Estimated by a model fitted to DFT

[estimated r2SCAN+rVV10] HfSiO4(101) grown on Se(10-10): interfacial work of separation = 0.56 J m-2
[estimated r2SCAN+rVV10] Zr3Ge(100) grown on LaRh2(110): interfacial work of separation = 3.88 J m-2
[estimated r2SCAN+rVV10] RbTbSe2(10-14) grown on BaMg2Sb2(0001): interfacial work of separation = 0.66 J m-2
[estimated r2SCAN+rVV10] YF3(010) grown on Cu3VSe4(110): interfacial work of separation = 0.43 J m-2
[estimated r2SCAN+rVV10] YB4(001) grown on Co2Si(100): interfacial work of separation = 4.62 J m-2
[estimated r2SCAN+rVV10] Fm-3m Au(100) on Fm-3m Cs2TeCl6(110) (remark: this method failed a lab check: work of separation): interfacial work of separation = 0.36 J m-2
[estimated r2SCAN+rVV10] Rb2TeCl6(111) grown on K2SnCl6(111): interfacial work of separation = 0.3 J m-2
[estimated r2SCAN+rVV10] ZrSi2(001) grown on Gd2O3(110) (remark: this method failed a lab check: work of separation): interfacial work of separation = 1.55 J m-2
[estimated r2SCAN+rVV10] Fe3Si(110) grown on Rh(110): interfacial work of separation = 4.97 J m-2
[estimated r2SCAN+rVV10] HoAs(100) grown on PaAs(100): interfacial work of separation = 2.01 J m-2
[estimated r2SCAN+rVV10] BaMoO3(110) grown on Fe3O4(100): interfacial work of separation = 1.72 J m-2
[estimated r2SCAN+rVV10] I41md NbP(103) on R-3 SbI3(01-12) (remark: this method failed a lab check: work of separation): interfacial work of separation = 0.84 J m-2
[estimated r2SCAN+rVV10] SiGe(110) grown on ZrMo2O8(001): interfacial work of separation = 0.95 J m-2
[estimated r2SCAN+rVV10] Mo3Ge(110) grown on SiC2N4(110) (remark: this method failed a lab check: work of separation): interfacial work of separation = 1.34 J m-2
[estimated r2SCAN+rVV10] Fm-3m Co(110) on Pmc21 ScAlN2(110) [wurtzite (10-10)] (remark: this method failed a lab check: work of separation): interfacial work of separation = 2.28 J m-2
[estimated r2SCAN+rVV10] Ag(111) grown on AgGaTe2(101) (remark: this method failed a lab check: work of separation): interfacial work of separation = 1 J m-2
[estimated r2SCAN+rVV10] RbLuS2(10-14) grown on rhombohedral BaTiO3(11-20): interfacial work of separation = 0.98 J m-2
[estimated r2SCAN+rVV10] SrPd2(111) grown on PbI2(0001) (remark: this method failed a lab check: work of separation): interfacial work of separation = 0.77 J m-2
[estimated r2SCAN+rVV10] P63/mmc Ru(10-10) on P-62m TaN(11-20): interfacial work of separation = 3.38 J m-2
[estimated r2SCAN+rVV10] Pd4Se(110) grown on WC(10-10): interfacial work of separation = 3.58 J m-2
[estimated r2SCAN+rVV10] Pnma Ru4Si3(001) on Pm-3m Ba3SnO(100): interfacial work of separation = 2.24 J m-2
[estimated r2SCAN+rVV10] P-421c Pd4S(001) on Fm-3m Au(111): interfacial work of separation = 2.75 J m-2
[estimated r2SCAN+rVV10] P63/mmc V2GaC(0001) on P63/mmc Be(0001): interfacial work of separation = 4.46 J m-2
[estimated r2SCAN+rVV10] PdAs2(110) grown on Cu2CdSiTe4(001) (remark: this method failed a lab check: work of separation): interfacial work of separation = 0.68 J m-2
[estimated r2SCAN+rVV10] ScB12(111) grown on Ti(0001): interfacial work of separation = 8.68 J m-2
[estimated r2SCAN+rVV10] Ni2Si(101)–Ca(111) interface (remark: this method has passed no lab check, and failed one on pairs that react): interfacial work of separation = 2.55 J m-2
[estimated r2SCAN+rVV10] ZrGe2(010) grown on Nb2AlC(0001): interfacial work of separation = 4.76 J m-2
[estimated r2SCAN+rVV10] NaI(100) grown on KAlF4(001): interfacial work of separation = 0.16 J m-2
[estimated r2SCAN+rVV10] P63mc MgTe(11-20) on I-42d CuInSe2(101): interfacial work of separation = 0.54 J m-2
[estimated r2SCAN+rVV10] I-43d Cu15Si4(110) on Fm-3m LaTe(100): interfacial work of separation = 1.88 J m-2
[estimated r2SCAN+rVV10] ScNi2(100) grown on SiTe2(0001): interfacial work of separation = 2.64 J m-2
[estimated r2SCAN+rVV10] YTaO4(010) grown on AgAuF4(112): interfacial work of separation = 0.84 J m-2